Crystal; Space group; Case; Theory; Remark; Result
orthorhombic Rb3Hg2CaF9; Imm2, No. 44; -; ML-DFT (r2SCAN); -; r2SCAN band gap without spin-orbit coupling 2.58 eV
orthorhombic Cu2CdGeTe3Se; Pbam, No. 55; -; ML-r2SCAN+rVV10; -; energy separation to the next conduction band 0.49 eV
Sr7Ti(BO3)6; R-3; at 300 K; ML-DFT (r2SCAN); -; lattice component of thermal diffusivity 0.54 mm²/s
hexagonal MgFe3Ge2; P6_3/mmc, No. 194; -; ML-DFT (r2SCAN); -; elastic tensor component C13 43 GPa
orthorhombic ordered CdTe0.25Se0.75; Pmm2, No. 25; Dy incorporated on the Cd sublattice, in the growth that favours it most; ML-r2SCAN+rVV10 with HSE06 band edges; further charges may be stable; charge-state +1 formation energy (EF at the VB maximum) 0.07 eV
NbW2MoSe8; Pmm2; -; ML-r2SCAN+rVV10; -; SOC-corrected cohesive energy 4.86 eV atom⁻¹
tetragonal Hf2Mo; I4/mmm, No. 139; -; ML-DFT (r2SCAN); -; imaginary permittivity ε″ at 633 nm 15.2
trigonal Ta3Mn4V2W5; P3_121, No. 152; -; ML-DFT (r2SCAN); -; R(650 nm) 59.1 %
orthorhombic Hf4Bi3H; Cmmm, No. 65; -; ML-DFT (r2SCAN); -; mean atomic volume 23.0 Å³/atom
CsCaFe2Cl8; C2/m; -; ML-DFT (r2SCAN); -; paramagnetic Curie–Weiss temperature 41 K
trigonal Ru2BiS6; P-31m, No. 162; -; ML-r2SCAN+rVV10; -; DOS at EF with SOC 0.511 per eV per atom
triclinic RbHg2VBr8; P-1, No. 2; -; ML-r2SCAN+rVV10; -; energy of the next same-spin conduction band above the lowest conduction band 0.69 eV